Machine-learning estimates, not calculations

ML-predicted HSE06 gives vanadium hopping between interstitial positions in zinc-blende CdTe (net charge 0) a migration barrier of 0.77 eV.